According to ML-r2SCAN+rVV10, the 1L α-In₂Se₃ (octahedral In down)/Co(0001) interface has an unrelaxed interfacial cleavage energy of 2.21 J m⁻². According to ML-r2SCAN with HSE06 band edges, Ni on Co's site in Ba3Mn2Co4O9 (space group P-1) (in the growth that favours it most) (remark: further charges may be stable) has a defect formation enthalpy with the Fermi energy at midgap of 0.50 eV. According to ML-r2SCAN+U, the (010) surface of CuNi2(AsO4)2 (space group P21/c) (from the bulk band edges) has an IP of 7.72 eV. According to ML-r2SCAN, the Mg₂ZnO₃(20-1) surface (space group C2/m) has a γ_surf of 1.05 J m⁻². According to ML-r2SCAN, Mn₄InPdAu₃ (space group Pm-3m) (remark: without LO-TO splitting) has a highest Γ-point phonon frequency of 190 1/cm. According to ML-HSE06, YGeO₃Cl (space group C2/m) has a predicted band gap of 5.87 eV. According to ML-r2SCAN+U, LiVO₃ (space group Cc) has a ΔHf of -2.40 eV/atom. According to ML-r2SCAN, a crystalline MoAlC₂ gate electrode on a-HfO₂, interfacial oxygen 2 nm⁻² (remark: a learned potential made the glass; this method failed a lab check) has a WF_eff of 3.85 eV. At the ML-r2SCAN+rVV10 level, Ga₆GeAs₂Se₁₃ (space group P-4m2) shows a predicted band gap of 1.02 eV. According to ML-r2SCAN, the CdGa₂SnP₄(112) surface (space group I-4) (from the bulk band edges) has an IP of 5.36 eV. At the ML-rev-vdW-DF2 level, BaMgSbBi (space group P4/nmm) shows a predicted band gap of 0.00 eV. At the ML-r2SCAN level, K₂RbYbV₂O₈ (space group Cm) shows a static εr of 10.2. According to ML-HSE06, antisite Si on the Al sublattice in Al₂Si₂O₇ (space group C2/c) (remark: further charges may be stable) has a transition level ε(0/+) measured from the VBM of 6.36 eV. At the ML-r2SCAN with HSE06 band edges level, antisite Ge on the As sublattice in ZnGeAs₂ (space group Pca2₁) (remark: further charges may be stable) shows a transition level ε(−/0) measured from the VBM of 0.14 eV. At the ML-r2SCAN+rVV10 level, Pb₅SnSe₆ (space group C2/m) shows an electron band mass of 0.149 m_0. According to ML-r2SCAN, the Cs₂Ba₂O₃(0001) surface (space group R-3m) has a γ_surf of 0.05 J m⁻². According to ML-r2SCAN+rVV10 with HSE06 band edges, the In₂Ge₂O₇(010)/Ag₂ZnSnS₄(110) heterojunction has a hole barrier from the film into the substrate of -2.23 eV. At the ML-r2SCAN+rVV10 level, the 1L α-In₂Se₃ (tetrahedral In down)/Mg(0001) interface shows an unrelaxed interfacial cleavage energy of 1.00 J m⁻². At the ML-r2SCAN with HSE06 band edges level, NiP3 on GaN(000-1) (remark: this method failed a lab check) shows a barrier height ΦBn of 0.51 eV. According to ML-r2SCAN, the In₂Sc₂Ga(010) surface (space group Immm) has a WF of 4.12 eV. According to ML-r2SCAN, HfRu on Si(001), with segregated Hf has a specific interface energy γi of 0.71 J m⁻². At the ML-HSE06 level, the (010) surface of LiScSiO4 (space group Pnma) (from the bulk band edges) shows an IP of 8.07 eV. At the ML-r2SCAN+rVV10 with HSE06 band edges level, Nb(100) on a ZnSnF₆(01-12) substrate (remark: this method failed a lab check) shows a barrier height ΦBn of 0.31 eV. At the ML-r2SCAN and r2SCAN+rVV10 level, PbICl (space group Pnma) shows a static εr of 49.4.